Estimates, from a fitted model

For each compound: ML-estimated energy of formation [eV/atom]; ML-estimated rigidity [GPa]; ML-estimated compression modulus [GPa]; ML-estimated Young's modulus [GPa]
V8Pd -0.12 64 180 171
ordered CuCd2Te0.5Se2.5 -0.51 17.2 53 47.4
MoC -0.19 238 350 546
TbBrO -3.27 28.5 48 70
ordered Rb0.5Cs0.5H -0.27 7.6 10 18.7
HoIO -3.01 25.3 41 61
Cu3I2Br8 -0.35 6.7 13 18.0
Ni0.91O0.09 -0.16 83 190 221
Ho23As6 -0.71 33.4 58 84
BaFe2Pb2S5 -0.94 23.8 47 60
barium hexafluoroplatinate -2.61 19.1 42 49.1
CsPdIBr2 -1.05 6.0 13 16.0
ScS2 -1.80 38.4 74 98
thallium nitrite -0.39 9.0 23 23.8
Ta4Sn2Sb2Se3O26 -1.95 35.0 54 87
TbISe (P4/nmm) -1.91 13.4 24 34.0
Ag0.95Cd0.05 0.00 29.7 100 84
AgYbF4 -3.19 28.4 90 77
Ho2Ga2Si4H2O15 -2.93 61 120 158
ZnPtH2O5 -0.93 37.8 90 100
SiPt3 -0.59 67 240 183
Bi6RuO12 -1.20 29.3 74 76
Al2B -0.10 63 110 160
TiAlSi2H4O8 -2.37 36.7 60 95
Hf3Ni -0.29 43.3 120 121
TeErCl -1.96 16.6 31 42.1
Y0.3Sr1.7FeO4 -2.69 58 130 149
ZrSiRh (#62) -1.15 104 180 266
OIN 0.24 6.0 10 15.3
Hf2Hg5 (#127) -0.16 35.9 100 97
Zn3S2 -0.67 31.9 66 83
Mn3GaFeC4 -0.01 93 170 230